Machine-learning estimates, not calculations

formula  space group  system  theory  remark  result
rhombohedral perovskite LaAlO3  -  Sn on the La sublattice adjacent to the Zn-on-La substitution  ML-estimated HSE06  -  pair binding energy (Sn_La(-1) + Zn_La(-3) → Sn_La–Zn_La(-4)) 0.1 eV
rutile GeO2  P42/mnm  interstitial F paired with the Fe interstitial at nearest-neighbour distance  ML-predicted HSE06  -  binding energy for all-neutral constituents 3.25 eV
bixbyite In2O3  -  substitutional As on the O site directly beside one Cl atom in place of a host O atom  ML-HSE06  -  binding energy (positive if they attract) (As_O(+5) + Cl_O(+1) → As_O–Cl_O(+6)) -1.18 eV
wurtzite AlN  P63mc  As_N-Be_i pair  estimated HSE06  shallow levels aren't counted  +4/+2 charge-state transition energy above the VBM 0.11 eV
4H-SiC  -  C occupying one Si site as a nearest neighbour of Pt occupying one C site  estimated HSE06  -  complex binding energy, C_Si(0) + Pt_C(+2) → C_Si–Pt_C(+2) 2.37 eV
hexagonal La2O3  P-3m1  Hf on La's site next to interstitial vanadium (V, which isn't a vacancy)  estimated HSE  -  binding energy (positive if they attract) (between neutral defects) 1 eV
α-Al2O3  -  Fe_i interstitial next to an extra, interstitial K atom  surrogate HSE06  -  binding energy (positive if they attract) (Fe_i(0) + K_i(-1) → Fe_i–K_i(-1)) 0.91 eV
wurtzite GaN  P63mc  Ba on the Ga site next to Sn on the Ga site  ML-HSE06  shallow levels aren't counted  +1/0 charge-state transition energy above the VBM 0.7 eV
monoclinic ZrO2  P21/c  complex of substitutional indium on the zirconium sublattice and niobium substituting for zirconium  ML-HSE06  -  complex binding energy for total charge 0 0.31 eV
diamond  -  nearest-neighbor pair of interstitial O and Sc replacing a C atom  surrogate HSE06  -  pair binding energy at total charge -1 1.65 eV
β-Ga2O3  -  single F interstitial immediately neighbouring one Cl atom in place of a host O atom  ML-HSE06  shallow levels aren't counted  energy of the +2/+1 transition below the conduction band bottom 3.84 eV
zinc-blende SiGe  -  Si monovacancy and the Fe_i defect side by side, an ordered alloy  surrogate HSE06  -  binding energy (Fermi level at the conduction band's bottom) 1.38 eV
Si3N4  -  mobile interstitial C with charge -2, β-phase  surrogate HSE06  -  migration energy 1.08 eV
zinc-blende InP  -  Mn on In's site next to interstitial Li  ML-predicted HSE06  -  binding energy of the complex formed via Mn_In(0) + Li_i(+1) → Mn_In–Li_i(+1) 0.17 eV
polar orthorhombic HfO2  -  Cd on Hf's site next to P on O's site  ML-estimated HSE06  -  binding energy (positive if they attract) (Cd_Hf(-2) + P_O(+1) → Cd_Hf–P_O(-1)) 1.09 eV
zincite (ZnO)  -  As on the Zn site next to a Ba atom occupying a Zn site  ML-HSE06  shallow levels aren't counted  +2/+1 thermodynamic level below the CBM 1.13 eV
HfZrO4  Pc  Be substituting for Zr immediately neighbouring Y at a site normally held by Hf, an ordered alloy  ML-estimated HSE06  shallow levels aren't counted  E(+1/0) − E_VBM 0.84 eV
α-quartz SiO2  P3221  Ge substituting for Si paired with the P_O substitutional defect at nearest-neighbour distance  surrogate HSE06  -  fixed-charge binding energy for Ge_Si(0) + P_O(+3) → Ge_Si–P_O(+3) 2.11 eV
silicon  -  substitutional Pd on the Si sublattice paired with Se replacing a Si atom  ML-estimated HSE06  -  E_B (neutral) 1.53 eV
zinc-blende GaP  -  1NN complex of substitutional Te on the P site with a single B atom replacing Ga  surrogate HSE06  -  binding energy (positive if they attract) (Fermi level at the valence band's top) 0.24 eV
ZrSiO4  I41/amd  Ni on Zr's site next to Re on Si's site  estimated HSE06  -  binding energy (positive if they attract) (between neutral defects) 5.55 eV
zinc-blende GaSb  F-43m  nearest-neighbor pair of a Si_Sb substitution and substitutional P on the Sb sublattice  ML-HSE06  -  defect-pair binding energy for P_Sb(0) + Si_Sb(-1) → P_Sb–Si_Sb(-1) -0.05 eV